Machine-learned estimates follow: all values approximate what the named method would give, and none is a calculation or measurement. Some random noise has been added.

For one C atom in place of a host Si atom in the interfacial region of RhSi/Si(001) (remark: an idealized interface), estimated r2SCAN gives the bulk-to-interface transfer energy (dopant energy at the best interface site minus that in the semiconductor) as -1.1 eV.
Using estimated r2SCAN, we find that the segregation energy (minimum dopant energy over interface sites minus its energy within the semiconductor) for the Cu interstitial placed at the In-on-Si(111) interface (remark: an idealized interface) is about -1.76 eV.
Applied to the P-on-Si substitution in the interfacial region of TiCr2/Si(111) (remark: an idealized interface), estimated r2SCAN gives the segregation energy per dopant atom as about -1.3 eV.
The predicted interfacial dopant segregation energy for a substitutional Be atom at the interface that Si(001) forms with amorphous Al2Mg2O5 (remark: an idealized interface; a learned potential made the glass), using estimated r2SCAN, is -0.90 eV.
Estimated r2SCAN segregation energy per dopant atom for a single P atom replacing Ge at the plane of contact between Nb3Ge (A15) and Ge(110) (remark: an idealized interface): -2.0 eV.
Property: interfacial segregation energy; system: the PtSn4/Si(110) interface with one Be atom in place of a host Si atom (remark: an idealized interface); estimated r2SCAN value: about -2.46 eV.
Within estimated r2SCAN, the segregation energy per atom (most stable interface position minus a position inside the semiconductor) for the B_Si substitutional defect at the interface that Si(111) forms with Re (remark: an idealized interface) comes to about -0.8 eV.
Evaluating the dopant segregation energy (best interface site relative to the semiconductor interior, negative if the interface is preferred) for substitutional N on the Ge site at the Mo3Si/Ge(001) interface (remark: an idealized interface) with estimated r2SCAN gives -2.36 eV.
We consider the Lu5Si3/Si(001) heterointerface hosting an interstitial Zn atom (remark: an idealized interface), for which the estimated r2SCAN energy of segregation (dopant at the optimal interface site minus dopant in the semiconductor) is -2.4 eV.
Using estimated r2SCAN, we find that the bulk-to-interface segregation energy for a single F interstitial at the interface between Ti3Rh5 and SiGe(110) (remark: an idealized interface) is -0.9 eV.
The estimated r2SCAN result for the segregation energy of the Nb interstitial where GdSi (FeB type) meets Ge(110) (remark: an idealized interface) is -4.2 eV.
With exchange and correlation described by estimated r2SCAN, the interfacial segregation energy for S substituting for Si at the junction of WSi2 and SiGe(110) (remark: an idealized interface) is -2.1 eV.
If you need the segregation energy (energy change on moving the dopant from inside the semiconductor to its most stable interface site) for the Bi_Si substitutional defect in the interfacial region of amorphous Ga2O3/Si3Ge(001) (remark: an idealized interface; a learned potential made the glass), estimated r2SCAN gives -0.6 eV.
Result for an interstitial W atom at the plane of contact between Sc and SiGe(110) (remark: an idealized interface), estimated r2SCAN level, segregation energy (dopant energy at the best interface site minus that inside the semiconductor): -1.9 eV.
